Surrogate-model predictions

| Formula | Theory | Remark | Result |
|---|---|---|---|
| Ti5Al2C3(0001) on a CaIn2P2(0001) substrate | ML-r²SCAN+rVV10 | this method failed a lab check: work of separation | ideal work of separation (W_sep) 2.81 J/m² |
| ZrTe2(0001) on a Cs2TeBr6(111) substrate | ML-r²SCAN+rVV10 | this method failed a lab check: work of separation | ideal work of separation (W_sep) 0.24 J/m² |
| La2Pd2O5(110) on a GaPO4(10-10) substrate | ML-r²SCAN+rVV10 | - | ideal work of separation (W_sep) 1.06 J/m² |
| SiC2N4(110) on a CdF2(111) substrate | ML-r²SCAN+rVV10 | - | ideal work of separation (W_sep) 0.24 J/m² |
| V2C(110) on a LiB3O5(100) substrate | ML-r²SCAN+rVV10 | this method failed a lab check: work of separation | ideal work of separation (W_sep) 1.71 J/m² |
| Co2Si(101) on a MgTa2O6(101) substrate | ML-r²SCAN+rVV10 | this method failed a lab check: work of separation | ideal work of separation (W_sep) 1.36 J/m² |
| MoSi2(001) on a CuInTe2(110) substrate | ML-r²SCAN+rVV10 | this method failed a lab check: work of separation | ideal work of separation (W_sep) 1.06 J/m² |
| Nb(110) bonded to Zr-terminated SrZrO3(101) | ML-r²SCAN+rVV10 | this method failed a lab check: a work of adhesion's change between two substrates | separation work 1.79 J/m² |
| P63/mmc NiAs(10-10) on Fm-3m MgSe(100) | ML-r²SCAN+rVV10 | this method failed a lab check: work of separation | ideal work of separation (W_sep) 0.4 J/m² |
| Fm-3m Pd(110) on R-3m RbSmO2(10-14) | ML-r²SCAN+rVV10 | this method failed a lab check: work of separation | ideal work of separation (W_sep) 1.47 J/m² |
| LaOBr(001) on a Nb2Se9(010) substrate | ML-r²SCAN+rVV10 | - | ideal work of separation (W_sep) 0.2 J/m² |
| Im-3m W(100) on P63/mmc MoSe2(0001) | ML-r²SCAN+rVV10 | this method failed a lab check: work of separation | ideal work of separation (W_sep) 1.62 J/m² |